ML-r2SCAN+rVV10 gives a rhombohedral CdCl₂(0001)/cubic KH(110) junction an interface dipole of 0.28 eV.
ML-r2SCAN+rVV10 gives a tetragonal MnF₂(110)/tetragonal MgSiAs₂(100) junction, fit 2 an interface dipole of 0.06 eV.
ML-r2SCAN+rVV10 predicts that a tetragonal YPO₄(110)/orthorhombic CoAsS(010) junction has an interface dipole of -0.01 eV.
ML-r2SCAN+rVV10 gives a tetragonal Nb₅Se₄(110)/hexagonal MoSe₂(0001) junction an interface dipole of -0.45 eV.
ML-r2SCAN+rVV10 predicts that a monoclinic XeF₄(102̄)/rhombohedral RbTbSe₂(0001) junction has an interface dipole of 4.36 eV.
ML-r2SCAN+rVV10 gives a tetragonal MgSb₂O₆(001)/K₂SnBr₆(110) [Fm3̄m] junction an interface dipole of 0.91 eV.
ML-r2SCAN+rVV10 gives a tetragonal TaP(001)/hexagonal CdS(112̄0) junction an interface dipole of -0.10 eV.
ML-r2SCAN+rVV10 predicts that an orthorhombic Ag₂SO₄(011)/cubic GeTe(100) junction has an interface dipole of 0.42 eV.